Estimates for ideal, clean interfaces

[surrogate r2SCAN+rVV10] tetragonal MnIr(110)/cubic Pd(110) interface: W_sep = 4.5 J m⁻²
[surrogate r2SCAN+rVV10] P42/mnm MgH2(110) on I-42m Cu2CdSnTe4(001): W_sep = 0.61 J m⁻²
[surrogate r2SCAN+rVV10] Pd(001) on AlN(10−10) (wurtzite structure) (remark: this method failed its lab check): W_sep = 2.84 J m⁻²
[surrogate r2SCAN+rVV10] orthorhombic ZnO2H2(010)/rhombohedral CaCO3(10-14) interface: W_sep = 1.07 J m⁻²
[surrogate r2SCAN+rVV10] NiAl(110) on SnO(001) (litharge structure) (remark: this method failed a lab check: a work of adhesion's change between two substrates): W_sep = 0.94 J m⁻²
[surrogate r2SCAN+rVV10] hexagonal NbSe2(0001)/orthorhombic LaYO3(001) interface (remark: this method failed a lab check: work of separation): W_sep = 0.75 J m⁻²
[surrogate r2SCAN+rVV10] orthorhombic Cu2CdSiSe4(010)/trigonal ZrSe2(0001) interface: W_sep = 0.26 J m⁻²
[surrogate r2SCAN+rVV10] orthorhombic ScGe(001)/rhombohedral Ni3C(10-14) interface: W_sep = 3.7 J m⁻²